Estimates, from a fitted model

ML-estimated highest phonon frequency [wavenumbers]
K2SnF6 = 580
LiY₅Mo₄O₁₆ = 770
K₃Ca₂TaO₆ = 670
NdRhSn₃ = 220
Sr₄ZrN₄ = 620
As₂Ca₄O₉ = 870
GdMgF₅ = 560
Zn₀.₇₆CeIn₂Au₀.₀₄ = 170